crystal; symmetry; case; functional; E_surf [J/m^2]
(110)-oriented K2CdS2O8·2H2O surface; P-1, no. 2; -; ML-DFT-r2SCAN; 0.28
Sr3Ca5Ti2AlN9; Cmc21; (100) surface; ML-DFT-r2SCAN; 1.10
(100)-oriented PrIrSbH surface; P4/nmm, no. 129; -; ML-DFT-r2SCAN; 1.04
(001)-oriented WPtSi4 surface; Cmce, no. 64; -; ML-DFT-r2SCAN; 1.52